YPtGa₅ in P4/mmm | ML-DFT-r2SCAN | unscreened Drude plasma frequency ħω_p 5.88 eV
KMgAu4In2 in R-3m | ML-DFT-r2SCAN | unscreened Drude plasma frequency ħω_p 6.16 eV
BaLaNi₂Pt₂Rh₂ in C2/m | ML-DFT-r2SCAN | unscreened Drude plasma frequency ħω_p 3.04 eV
Sc₃Pt₂Mn₃ in P6̄2m | ML-DFT-r2SCAN | unscreened Drude plasma frequency ħω_p 3.03 eV
TaPt₂Ru in P4/mmm | ML-DFT-r2SCAN | unscreened Drude plasma frequency ħω_p 4.48 eV
ordered AlSn₀.₅Ge₀.₅ in P6̄m2 | ML-DFT-r2SCAN | unscreened Drude plasma frequency ħω_p 7.32 eV
Ti4MnCu3 in P4/mmm | ML-DFT-r2SCAN | unscreened Drude plasma frequency ħω_p 3.70 eV
YZr3Al8 in R3m | ML-DFT-r2SCAN | unscreened Drude plasma frequency ħω_p 2.21 eV
YPt4Ti in Cmmm | ML-DFT-r2SCAN | unscreened Drude plasma frequency ħω_p 4.27 eV
Sr2Pt4Ga3Si in P-4m2 | ML-DFT-r2SCAN | unscreened Drude plasma frequency ħω_p 4.49 eV
LiYPb in P-6m2 | ML-DFT-r2SCAN | unscreened Drude plasma frequency ħω_p 1.56 eV
Ta₂ZnAl₃ in P6₃/mmc | ML-DFT-r2SCAN | unscreened Drude plasma frequency ħω_p 3.68 eV
Zr₆AuSe in P4/mmm | ML-DFT-r2SCAN | unscreened Drude plasma frequency ħω_p 3.07 eV
Zr₃Ba₂Cu in Cmmm | ML-DFT-r2SCAN | unscreened Drude plasma frequency ħω_p 2.45 eV
In₂Co₅Ni₁₈Sn₂Bi₆ in Pm | ML-DFT-r2SCAN | unscreened Drude plasma frequency ħω_p 3.25 eV
Ni₄InSn₆ in I4̄2m | ML-DFT-r2SCAN | unscreened Drude plasma frequency ħω_p 4.58 eV